A fitted model's guesses for materials that may not exist (not calculations):

Calculations on Fe59W22Si19 metallic glass with ML-r2SCAN (remark: a learned potential made the glass; the modulus is about 15% above a fully relaxed glass's) yield a modulus of elasticity of 176 GPa.
Calculations on the ZnxCd1−xSe (x = 0.25)/CdxMg1−xS (x = 0.4375) interface on InP(001) with ML-HSE06 with spin–orbit coupling (remark: this method failed a lab check) yield a barrier height for electrons going from Zn0.25Cd0.75Se to Cd0.4375Mg0.5625S of 0.66 eV.
Calculations on AgTcO4·3H2O [P63mc] with ML-r²SCAN+rVV10 (remark: without LO-TO splitting) yield a highest-frequency Γ mode without LO–TO splitting of 3610 cm⁻¹.
Calculations on a-Al2O3 covered by largely disordered Au3Ca, with 4.5 interfacial O atoms per nm² with ML-r2SCAN (remark: a learned potential made the glass) yield an unrelaxed work of separation of 2.62 J m-2.
With ML-r²SCAN+rVV10, we obtain for a-Sb33Ge10Te37Se20 (remark: a learned potential made the glass) a density ρ of 5.55 g/cc.
With ML-r²SCAN with HSE06's shift, we obtain for amorphous 86SiO2-14TiO2 (mol%) (remark: a learned potential made the glass; this method failed a lab check) an estimated band gap energy by the Tauc method of 5.12 eV.
Calculations on Sr2LaNb3W3 [R-3m] with ML-r2SCAN yield a ΔEf of 0.22 eV/atom.
Calculations on MgCdSi2Li4 [I-4] with ML-r2SCAN yield a hole mass of 0.32 m₀.
Calculations on RbCa2Cl5 [C2/m] with ML-r²SCAN+rVV10 yield a conduction-band effective mass of 0.73 m₀.
Calculations on CdCN2(01-12) (R-3m) with an Au2O3(100) (Fdd2) overlayer with ML-r²SCAN+rVV10 with HSE06 band edges yield a barrier height for holes going from Au2O3 to CdCN2 of -0.60 eV.
With ML-HSE06, we obtain for Sr2HfTiO4 [C2/m] an estimated band gap Eg of 0.08 eV.
Calculations on GeO2(100) (P42/mnm) on a Mg(0001) (P63/mmc) substrate with ML-r²SCAN+rVV10 (remark: this method failed a lab check) yield a work of interfacial separation of 2.82 J m-2.
With ML-r2SCAN, we obtain for TiCrP2 [Pmc21] an estimated band gap Eg of 0.00 eV.
Calculations on Si(110) (Fd-3m) with a SrS(100) (Fm-3m) overlayer, coincidence cell 3 with ML-r²SCAN+rVV10 with HSE06 band edges yield a barrier height for holes going from SrS to Si of -2.01 eV.
With ML-r²SCAN+rVV10 with HSE06 band edges, we obtain for GdGaN2(110) (Pmc21) [wurtzite (10-10)] with a MgAl2Se4(0001) (R-3m) overlayer, coincidence cell 2 (remark: 4f levels left out) a barrier height for holes going from MgAl2Se4 to GdGaN2 of -0.91 eV.
Calculations on amorphous La46Zr31Ge23 oxide with ML-r2SCAN (remark: a learned potential made the glass) yield a DC dielectric constant of 20.2.
With ML-r²SCAN+U, we obtain for CoMnSc2S6 [P21/c] (at 300 K) a κL (isotopically pure) of 2.22 W/(m K).
Calculations on Rb2BiS3 [C2/m] with ML-r²SCAN+rVV10 yield an estimated band gap Eg of 1.05 eV.
With an ML model of a dielectric-dependent hybrid with spin–orbit coupling, we obtain for the LaScO3/PbSnO3 interface on La0.5Y0.5Al0.5Lu0.5O3(001) (remark: this method failed a lab check) a barrier height for electrons going from LaScO3 to PbSnO3 of -2.58 eV.
With ML-r²SCAN with hybrid band edges, we obtain for a-Zr0.9Be0.1O1.9 deposited on ML WSe2 (remark: a learned potential made the glass; this method failed a lab check) a barrier height for electrons going from WSe2 to Zr0.9Be0.1O1.9 of 1.13 eV.
With an ML model of a dielectric-dependent hybrid with spin–orbit coupling, we obtain for the LaxY1−xScO3 (x = 0.5)/SrTiO3 interface on PbSn0.5Ti0.5O3(001) (remark: this method failed a lab check) a barrier height for holes going from La0.5Y0.5ScO3 to SrTiO3 of -0.33 eV.
With ML-r²SCAN with HSE06 band edges, we obtain for nitrogen on the oxygen site in Na2HgO2 [I4/mmm] (remark: further charges may be stable) a trap level Et − Ev (0/−) of 2.48 eV.
Calculations on the InxGa1−xSb (x = 0.25)/CdS1−xSex (x = 0.1875) interface on InP(001) with ML-HSE06 with spin–orbit coupling (remark: this method failed a lab check) yield a barrier height for electrons going from In0.25Ga0.75Sb to CdS0.8125Se0.1875 of -0.64 eV.
With ML-HSE06, we obtain for amorphous Sb53Y47 oxide (remark: a learned potential made the glass) an estimated bandgap energy with band tails included of 4.08 eV.